Sr(001) on HfC(110) (rock salt structure) / ML-r²SCAN+rVV10 (remark: this method failed a lab check) / interface separation energy: 2.45 J m-2
Cu(111)/ML PdSe₂ contact / ML-r²SCAN+rVV10 / unrelaxed separation energy per unit area: 1.87 J m-2
Na3Cu2Sb3 (Cmcm), (110) surface / ML-DFT-r2SCAN / electron work function: 3.35 eV
YScAg₂Te₄ (P-42₁m) / ML-DFT-r2SCAN / lattice contribution to the thermal conductivity at 300 K (directional average, single isotope per element, r2SCAN + BTE): 0.80 W/m·K